SiGe (Ge content 75%)/SiGe (Ge content 12.5%) (substrate: In0.3125Ga0.6875As(110)) was studied in ML-HSE06 + SOC (remark: this method failed a lab check), where its conduction-band offset (Si0.875Ge0.125 minus Si0.25Ge0.75) equals -0.20 eV.

InGaP (In content 43.75%)/In0.125Ga0.875As0.875Sb0.125 (substrate: InP(001)) was studied in ML-HSE06 + SOC (remark: this method failed a lab check), where its conduction-band offset (In0.125Ga0.875As0.875Sb0.125 minus In0.4375Ga0.5625P) equals -0.38 eV.

Within ML-HSE06 + SOC, InAlN (In content 18.75%)/MgZnO (Mg content 18.75%) (substrate: In0.125Ga0.875N(0001)) (remark: this method failed a lab check) is found to have a conduction-band offset (Mg0.1875Zn0.8125O minus In0.1875Al0.8125N) of -0.47 eV.

AlAsP (P content 37.5%)/In0.3125Al0.5Ga0.1875As0.25P0.75 (substrate: Al0.5Ga0.5P(001)) was studied in ML-HSE06 + SOC (remark: this method failed a lab check), where its conduction-band offset (In0.3125Al0.5Ga0.1875As0.25P0.75 minus AlAs0.625P0.375) equals 0.15 eV.